Estimates, from a fitted model

For each compound: ML-estimated static dielectric constant ε_s; ML-estimated energy gap [eV]; ML-estimated volume per atom [Å³]
Sm<sub>2</sub>Nd<sub>2</sub>Ti<sub>2</sub>Ta<sub>2</sub>O<sub>15</sub> is 32.7 3.57 12.90
MnS4Y2 is 12.2 2.57 23.8
tetragonal ZnCu<sub>2</sub>Br<sub>2</sub>O<sub>2</sub> (space group I4/mmm) is 7.6 2.02 17.76
MgAs2 is 13.3 1.58 23.9
Rb2Ge3Al2O10 is 6.7 5.44 15.37
Cu<sub>0.16</sub>Mn<sub>0.84</sub>SeO<sub>3</sub> is 9.5 3.00 14.06
Li<sub>4</sub>MoS<sub>3</sub>O<sub>14</sub> is 6.5 3.62 12.59
monoclinic Ca<sub>2</sub>MgMoO<sub>6</sub> (space group P2<sub>1</sub>/c) is 19.8 2.73 11.52
SrH2CSeS3 is 9.1 3.44 19.56
La2ZnSnO6 is 22.1 4.19 13.05
EuCuB<sub>5</sub>O<sub>10</sub> is 8.1 3.43 9.30
LaPrSe2O is 23.4 1.97 23.6
hexagonal KMgAs<sub>3</sub>O<sub>9</sub> (space group P-6c2) is 7.3 4.98 13.97
Li<sub>2</sub>NiGeS<sub>4</sub> is 9.2 1.76 19.00
ScSbO<sub>4</sub> is 14.8 4.30 11.54
Sr<sub>1.92</sub>Nd<sub>0.04</sub>Ce<sub>0.032</sub>La<sub>0.008</sub>MgC<sub>2</sub>O<sub>7</sub> is 8.8 6.05 12.27